Cs2LiNbO4 (Pba2) | ML-r2SCAN+rVV10 | phonon zero-point energy EZP: 54.8 meV atom⁻¹
Cs2AgAuBr6 (#139) | ML-r2SCAN+rVV10 | phonon zero-point energy EZP: 15.8 meV atom⁻¹
Ti3CoSi2C (Fd-3m) | ML-r²SCAN | phonon zero-point energy EZP: 59.9 meV atom⁻¹
Cu2MnCo2S6 (#12) | ML-r²SCAN | phonon zero-point energy EZP: 44.3 meV atom⁻¹